Formula	Space group	Case	Method	Remark	Result
monoclinic LiHfTi₆O₈	Pc, No. 7	-	ML-r2SCAN+rVV10	-	enthalpy of formation -2.9 eV atom⁻¹
TiMo	Fd-3m	(110) surface	ML-RPBE	-	H adsorption energy (RPBE) -0.8 eV
amorphous Zr42Hf30Bi28 oxide	-	-	ML-r2SCAN with HSE06's shift	a learned potential made the glass; this method failed a lab check	estimated E_Tauc 4.0 eV
tetragonal AgZn₂InSe₄	I-42m, No. 121	Zn(Ag)	ML-HSE	further charges may be stable	(0/+1) thermodynamic transition level above the valence band edge 1.5 eV